Properties predicted by machine learning for possibly hypothetical materials

[ML-r2SCAN+rVV10] amorphous ZnO–Ga2O3 (91.9 mol% ZnO, 8.1 mol% Ga2O3) (remark: a learned potential made the glass): tensile modulus = 89 GPa
[ML-r2SCAN+rVV10] amorphous TiO2–In2O3–GeO2 (54.8 mol% TiO2, 19 mol% In2O3, 26.2 mol% GeO2) (remark: a learned potential made the glass): tensile modulus = 104 GPa
[ML-r2SCAN+rVV10] amorphous Ga90C10 at 2.224 g/cm³ (remark: a learned potential made the glass): tensile modulus = 91 GPa
[ML-r2SCAN+rVV10] amorphous In41B59 (at.%) (remark: a learned potential made the glass): tensile modulus = 79 GPa
[ML-r2SCAN+rVV10] amorphous Si0.54Ba0.39B0.07O1.05N0.35 (remark: a learned potential made the glass): tensile modulus = 60 GPa
[ML-r2SCAN+rVV10] amorphous Ta2O5–ZnO–MgO (47.1 mol% Ta2O5, 35.3 mol% ZnO, 17.6 mol% MgO) (remark: a learned potential made the glass): tensile modulus = 97 GPa
[ML-r2SCAN+rVV10] amorphous Sn35Sb32Ga20B13 oxide (remark: a learned potential made the glass): tensile modulus = 104 GPa
[ML-r2SCAN+rVV10] amorphous Si0.75B0.25O0.39N0.99 (remark: a learned potential made the glass): tensile modulus = 190 GPa
[ML-r2SCAN+rVV10] amorphous WO3–GeO2–B2O3 (70.2 mol% WO3, 23.4 mol% GeO2, 6.4 mol% B2O3) (remark: a learned potential made the glass): tensile modulus = 37.4 GPa
[ML-r2SCAN+rVV10] amorphous B66N34 at 3.434 g/cm³ (remark: a learned potential made the glass): tensile modulus = 707 GPa
[ML-r2SCAN+rVV10] amorphous In13Ge48As18S21 (at.%) (remark: a learned potential made the glass): tensile modulus = 55 GPa
[ML-r2SCAN meta-GGA] amorphous Hf57N43 (at.%) (remark: a learned potential made the glass; the modulus is about 15% above a fully relaxed glass's): tensile modulus = 199 GPa
[ML-r2SCAN+rVV10] amorphous Si85Al15 oxide (remark: a learned potential made the glass): tensile modulus = 72 GPa
[ML-r2SCAN+rVV10] amorphous Sn31Sb37Te32 (at.%) (remark: a learned potential made the glass): tensile modulus = 29.2 GPa
[ML-r2SCAN+rVV10] amorphous Ge41Sb23Se19Te17 (remark: a learned potential made the glass): tensile modulus = 33.3 GPa
[ML-r2SCAN+rVV10] amorphous Hf0.75Sr0.19Al0.06O0.91N0.58 (remark: a learned potential made the glass): tensile modulus = 127 GPa
[ML-r2SCAN+rVV10] amorphous Ga36Se64 (at.%) (remark: a learned potential made the glass): tensile modulus = 31.7 GPa
[ML-r2SCAN+rVV10] amorphous Ge43Si42Sn11Hf4 oxide (remark: a learned potential made the glass): tensile modulus = 58 GPa
[ML-r2SCAN meta-GGA] amorphous Ca76Zr14Zn10 (remark: a learned potential made the glass; the modulus is about 15% above a fully relaxed glass's): tensile modulus = 20.1 GPa
[ML-r2SCAN+rVV10] amorphous S50Se50 (remark: a learned potential made the glass): tensile modulus = 11.1 GPa
[ML-r2SCAN meta-GGA] amorphous Fe88Ga5B7 (at.%) (remark: a learned potential made the glass; the modulus is about 15% above a fully relaxed glass's): tensile modulus = 145 GPa
[ML-r2SCAN meta-GGA] amorphous Fe72Ni9B19 (at.%) (remark: a learned potential made the glass; the modulus is about 15% above a fully relaxed glass's): tensile modulus = 169 GPa
[ML-r2SCAN+rVV10] amorphous ZnO–SnO2–SiO2 (54 mol% ZnO, 24 mol% SnO2, 22 mol% SiO2) (remark: a learned potential made the glass): tensile modulus = 97 GPa
[ML-r2SCAN+rVV10] amorphous Si35Sb21Te44 (at.%) (remark: a learned potential made the glass): tensile modulus = 26.9 GPa
[ML-r2SCAN+rVV10] amorphous Si82B13N5 (2.505 g/cm3) (remark: a learned potential made the glass): tensile modulus = 133 GPa
[ML-r2SCAN+rVV10] amorphous SiO2–MgO (88 mol% SiO2, 12 mol% MgO) (remark: a learned potential made the glass): tensile modulus = 71 GPa
[ML-r2SCAN+rVV10] amorphous Hf43Ti24N33 (at.%, 3.587 g/cm3) (remark: a learned potential made the glass): tensile modulus = 344 GPa
[ML-r2SCAN+rVV10] amorphous Si49N18O9H24 (at.%, 2.102 g/cm3) (remark: a learned potential made the glass): tensile modulus = 77 GPa
[ML-r2SCAN meta-GGA] amorphous Fe68Nb8O24 (at.%) (remark: a learned potential made the glass; the modulus is about 15% above a fully relaxed glass's): tensile modulus = 127 GPa
[ML-r2SCAN+rVV10] amorphous Ta0.89P0.11O1.94N0.37 (remark: a learned potential made the glass): tensile modulus = 102 GPa
[ML-r2SCAN+rVV10] amorphous Fe45La30Ge16Ta9 oxide (remark: a learned potential made the glass): tensile modulus = 84 GPa
[ML-r2SCAN+rVV10] amorphous B17C5Ge52H26 (2.402 g/cm3) (remark: a learned potential made the glass): tensile modulus = 120 GPa